Surrogate-model predictions

## quartz (SiO2) in P3221, P-on-O substitution next to one Lu atom in place of a host Si atom
ML-predicted HSE06 results
remark: shallow levels aren't counted
position of the -1/-2 level above the VBM: 5.6 eV

## theta-Al2O3, Li_Al substitutional defect with the Mg-on-Al substitution as its nearest neighbour
ML-HSE06 results
remark: shallow levels aren't counted
ε(+1/0) referenced to the valence band edge: 0.48 eV

## monoclinic HfO2 in P21/c, Al_Hf-Ni_Hf pair
ML-predicted HSE06 results
remark: shallow levels aren't counted
location of ε(-1/-2) above the valence band edge: 1.92 eV

## bixbyite In2O3, Ga on the In sublattice immediately neighbouring substitutional Ca on the In site
ML-predicted HSE06 results
remark: shallow levels aren't counted
ε(+1/0) referenced to the valence band edge: 0.42 eV

## wurtzite GaN in P63mc, Cl at a site normally held by N as a nearest neighbour of a single Ga vacancy
estimated HSE06 results
remark: shallow levels aren't counted
0/-1 level, VBM-referenced: 1.56 eV

## rutile GeO2 in P42/mnm, first-neighbour pair formed by Zr occupying one Ge site and Sr on the Ge sublattice
ML-estimated HSE06 results
remark: shallow levels aren't counted
transition level above valence band (+2/+1): 0.16 eV

## orthorhombic Si2N2O, O on the N site paired with substitutional Te on the O sublattice
estimated HSE06 results
remark: shallow levels aren't counted
thermodynamic charge transition level (+2/+1) from the valence band: 0.53 eV

## wurtzite ZnO, Ge_Zn-Cr_i complex
estimated HSE06 results
remark: shallow levels aren't counted
(+3/+2) level measured from the valence band maximum: 1.1 eV

## 4H-SiC, complex of a single Li interstitial and C at an interstitial site at nearest-neighbour separation
estimated HSE06 results
remark: shallow levels aren't counted
(+3/+2) level measured from the valence band maximum: 0.21 eV

## bulk hexagonal BN, substitutional Na on the B sublattice next to a Li interstitial
ML-predicted HSE06 results
remark: shallow levels aren't counted
position of the +1/0 level above the VBM: 0.76 eV

## zinc-blende InP in F-43m, nearest-neighbor pair of copper substituting for indium and substitutional cadmium on the indium sublattice
ML-predicted HSE06 results
remark: shallow levels aren't counted
thermodynamic charge transition level (-1/-2) from the valence band: 0.53 eV

## bixbyite Y2O3, 1NN complex of one W atom in place of a host Y atom with K at an interstitial site
ML-HSE06 results
remark: shallow levels aren't counted
+2/+1 ionization level above the VBM: 4.14 eV

## monoclinic ZrO2, single F atom replacing O and Fe occupying one Zr site side by side
estimated HSE06 results
remark: shallow levels aren't counted
transition level above valence band (0/-1): 3.04 eV

## beta-Si3N4, P on N's site next to Sn on Si's site
estimated HSE06 results
remark: shallow levels aren't counted
ε(0/-2) − E_V: 3.98 eV

## diamond cubic Si in Fd-3m, Fe on Si's site next to a vacancy of Si
ML-HSE06 results
remark: shallow levels aren't counted
position of the -1/-2 level above the VBM: 1.01 eV

## ceria (CeO2) in Fm-3m, Na substituting for Ce immediately neighbouring the N_O substitutional defect
ML-estimated HSE06 results
remark: shallow levels aren't counted
thermodynamic charge transition level (+6/+4) from the valence band: 0.41 eV

## zinc-blende AlAs, nearest-neighbor pair of a magnesium atom occupying an aluminum site and a lithium atom occupying an aluminum site
ML-predicted HSE06 results
remark: shallow levels aren't counted
location of ε(-2/-3) above the valence band edge: 1.25 eV

## hafnon, HfSiO4, Sr_Si-Zn_Si complex
ML-predicted HSE06 results
remark: shallow levels aren't counted
+1/0 level, VBM-referenced: 0.89 eV

## rutile TiO2, C on O's site next to interstitial Mn
estimated HSE06 results
remark: shallow levels aren't counted
ε(+7/+5) referenced to the valence band edge: 1.86 eV

## SiGe, ordered as zinc blende (the real alloy is random), N-on-Ge substitution and one Na atom in place of a host Si atom on neighbouring sites
ML-HSE06 results
remark: shallow levels aren't counted
0/-1 ionization level above the VBM: 0.37 eV

## zinc-blende GaAs, substitutional Al on the Ga site and a vacancy left by a missing Ga atom side by side
ML-HSE06 results
remark: shallow levels aren't counted
-1/-2 thermodynamic level (from VBM): 0.45 eV

## β-Ga2O3, Mo-on-Ga substitution adjacent to interstitial Cl
estimated HSE06 results
remark: shallow levels aren't counted
energy of the 0/-1 transition above the valence band top: 3.77 eV

## bulk 2H-WS2, Ga at a site normally held by W with a single N atom replacing S as its nearest neighbour
ML-estimated HSE06 results
remark: shallow levels aren't counted
transition level above valence band (0/-1): 0.27 eV

## bixbyite Sc2O3, nearest-neighbour pair of the V_Sc defect and C on the O sublattice
surrogate HSE06 results
remark: shallow levels aren't counted
transition level above valence band (+5/+3): 1.5 eV

## crystalline InGaZnO4, with Ga and Zn ordered in rows, interstitial Mn next to interstitial O
estimated HSE06 results
remark: shallow levels aren't counted
ε(+3/+2) referenced to the valence band edge: 0.88 eV